1. Mg₂Ge [Fm3̄m], chromium substitutional on magnesium: ML-r²SCAN with HSE06 band edges (remark: further charges may be stable) transition level above valence band (0/-1) 0.3 eV
2. BiSb₇O₁₉ [P6̄c2], native bismuth interstitial: ML-r²SCAN with HSE06 band edges (remark: further charges may be stable) transition level above valence band (0/-1) 3.3 eV
3. CdZn3Te4 [P-43m], Li on Zn's site: ML-r²SCAN+rVV10 with HSE06 band edges (remark: further charges may be stable) transition level above valence band (0/-1) 0.1 eV
4. BaSiO₃ [R3̄m], nitrogen substitutional on oxygen: ML-DFT-HSE06 (remark: further charges may be stable) transition level above valence band (0/-1) 1.7 eV
5. C₁₂H₉BrN₂O₂S [P1̄], boron substitutional on carbon: ML-DFT-HSE06 (remark: further charges may be stable) transition level above valence band (0/-1) 1.9 eV
6. AgMgAlS3 [C2221], Co on Mg's site: ML-DFT-HSE06 (remark: further charges may be stable) transition level above valence band (0/-1) 2.7 eV
7. BaGeSiS₄ [P2₁/m], potassium substitutional on barium: ML-r²SCAN+rVV10 with HSE06 band edges (remark: further charges may be stable) transition level above valence band (0/-1) 0.8 eV
8. Sn₂Ag₃Ge₃P₆ [I4̄3m], vacant phosphorus site: ML-DFT-HSE06 (remark: further charges may be stable) transition level above valence band (0/-1) 0.0 eV
9. MoO₅S [P4/n], cobalt substitutional on molybdenum: ML-r²SCAN with HSE06 band edges (remark: further charges may be stable) transition level above valence band (0/-1) 1.0 eV
10. In₂SrS₄ [Fddd], magnesium substitutional on indium: ML-r²SCAN+rVV10 with HSE06 band edges (remark: further charges may be stable) transition level above valence band (0/-1) 0.7 eV
11. ScBiTe₃ [R3m], lead substitutional on bismuth: ML-DFT-HSE06 (remark: further charges may be stable) transition level above valence band (0/-1) 0.0 eV
12. BeNa₂K₂P₂ [R3̄m], potassium-on-phosphorus antisite defect: ML-DFT-HSE06 (remark: further charges may be stable) transition level above valence band (0/-1) 1.7 eV
13. NiCo₂Zr₂YSb₃ [P3m1], vacant yttrium site: ML-r²SCAN with HSE06 band edges (remark: further charges may be stable) transition level above valence band (0/-1) 0.3 eV
14. βII-VLi₃O₄, nitrogen substitutional on oxygen: ML-r²SCAN with HSE06 band edges (remark: further charges may be stable) transition level above valence band (0/-1) 2.7 eV
15. Ba5Sb4 [Cmce], Si on Sb's site: ML-DFT-HSE06 (remark: further charges may be stable) transition level above valence band (0/-1) 0.2 eV
16. Ba2GaNbO6 [Fm-3m], Ni on Nb's site: ML-DFT-HSE06 (remark: further charges may be stable) transition level above valence band (0/-1) 0.8 eV
17. Mg₈B₅N₁₀I [Imma], carbon substitutional on nitrogen: ML-r²SCAN with HSE06 band edges (remark: further charges may be stable) transition level above valence band (0/-1) 2.2 eV
18. Mg2TeS [Cm], Fe on Mg's site: ML-DD-RSH-CAM (remark: further charges may be stable) transition level above valence band (0/-1) 3.2 eV
19. ZrO₂ [P2₁/c], aluminum substitutional on zirconium: ML-DFT-HSE06 (remark: further charges may be stable) transition level above valence band (0/-1) 0.9 eV
20. Se [P3₁21], substitutional nitrogen: ML-DFT-HSE06 (remark: further charges may be stable) transition level above valence band (0/-1) 0.6 eV
21. orthorhombic W₃Sc₂O₁₂, hydrogen interstitial: ML-DD-RSH-CAM (remark: further charges may be stable) transition level above valence band (0/-1) 6.8 eV
22. TeSiAl₂ [Pna2₁], vacant tellurium site: ML-DFT-HSE06 (remark: further charges may be stable) transition level above valence band (0/-1) 1.1 eV
23. Hf₂TiBa₂O₈ [P4bm], vanadium substitutional on titanium: ML-r²SCAN with HSE06 band edges (remark: further charges may be stable) transition level above valence band (0/-1) 3.5 eV
24. SiC [P6₃mc], phosphorus substitutional on silicon: ML-DFT-HSE06 (remark: further charges may be stable) transition level above valence band (0/-1) 3.2 eV